# Surrogate-model predictions for real and hypothetical materials

With ML-r²SCAN with HSE06 band edges, we obtain for a substitutional N impurity at the O site in LaIn₃Ga₄O₁₂ (P6₃/mmc) (in the growth that favours it most) (remark: further charges may be stable) a defect formation enthalpy with the Fermi energy at midgap of 2.69 eV.

Calculations on ZnTiO₃ (C2/c) with ML-r²SCAN+rVV10 yield a bulk modulus B_0 of 145 GPa.